# Neural-network predictions for possibly hypothetical materials (not first-principles results)

Calculations on monoclinic F1 Ga1 Pt2 Se5 (C2/m) with ML-r2SCAN yield an isotopically pure average lattice thermal conductivity at 300 K (r2SCAN, BTE) of 9.8 W/m-K.
Calculations on monoclinic B1 Cs4 Ga1 Sb2 Te2 (C2) (temperature: 300) with ML-r2SCAN yield an isotopically pure average lattice thermal conductivity at 300 K (r2SCAN, BTE) of 0.35 W/m-K.